Surrogate-model predictions

{"formula": "AlAs", "sg": "F-43m", "case": "S migration by the interstitial mechanism, zinc-blende, charge 0", "xc": "estimated HSE06", "migration barrier [eV]": 1.13}
{"formula": "bixbyite In2O3", "case": "Ru_i migration, neutral charge state", "xc": "ML-estimated r2SCAN", "migration barrier [eV]": 1.58}